Estimated by a model fitted to DFT

Q: What does ML-estimated HSE06 give for the complex formed by a Ti dopant on a Hf site and a Ga dopant on an O site in hafnon (hafnium silicate)?
A: The binding energy (positive if they attract) (Ga_O(-2) + Ti_Hf(-1) → Ga_O–Ti_Hf(-3)) is 0.16 eV.

Q: What does surrogate HSE06 give for the complex formed by a Ga dopant on a Hf site and a B dopant on a Zr site in ordered Hf0.5Zr0.5O2 [Pc] (ordered mixed crystal)?
A: The binding energy (positive if they attract) (Fermi level at the conduction band's bottom) is -0.14 eV.